Estimated by a model fitted to DFT

Formula & Theory & Remark & Ideal work of separation [J/m^2] \\
\hline
Fm-3m LaTe(100) on P6/mmm LaZn5(0001) & surrogate r²SCAN+rVV10 & - & 1.47 \\
NbB2(0001)/TmTl(111) interface & surrogate r²SCAN+rVV10 & - & 3.26 \\
Bi4Se3(0001)/Bi2O2S(110) interface & surrogate r²SCAN+rVV10 & this method failed a lab check: work of separation & 0.32 \\
PtTe(0001)/Ti5Al2C3(0001) interface & surrogate r²SCAN+rVV10 & - & 2.71 \\